Task: estimate the ML-r2SCAN shifted to the HSE06 gap + SOC result for SrLa7Bi7Se22 in No. 150.
Answer: no(589 nm) 4.44

Q: What does ML-r2SCAN shifted to the HSE06 gap give for ZnSbPO6 in R-3m?
A: The no(589 nm) is 1.90.

Q: What does ML-r2SCAN+rVV10 shifted to the HSE06 gap give for K2SrCaCl6 in R-3?
A: The no(589 nm) is 1.62.

Q: What does ML-r2SCAN shifted to the HSE06 gap give for Ca2Tm2HIrC7 in No. 127?
A: The no(589 nm) is 3.47.

Q: What does ML-r2SCAN shifted to the HSE06 gap + SOC give for PbBiO2I in I4mm?
A: The no(589 nm) is 3.01.

Task: estimate the ML-r2SCAN+rVV10 shifted to the HSE06 gap result for Y3SeBr7 in No. 156.
Answer: no(589 nm) 2.05

Task: estimate the ML-r2SCAN+U shifted to the HSE06 gap result for Zn2SmV3O8 in No. 148.
Answer: no(589 nm) 2.22

Task: estimate the ML-r2SCAN+U shifted to the HSE06 gap result for MgCr2F8 in No. 121.
Answer: no(589 nm) 1.53

Q: What does ML-r2SCAN shifted to the HSE06 gap give for Y2O2Se in P63/mmc?
A: The no(589 nm) is 2.30.

Task: estimate the ML-r2SCAN+rVV10 shifted to the HSE06 gap result for Ba2IBrF2 in No. 99.
Answer: no(589 nm) 1.87

Q: What does ML-r2SCAN shifted to the HSE06 gap + SOC give for Ca2PbAt2 in No. 166?
A: The no(589 nm) is 2.88.

Task: estimate the ML-r2SCAN shifted to the HSE06 gap result for CsSrBiO4 in I4mm.
Answer: no(589 nm) 2.10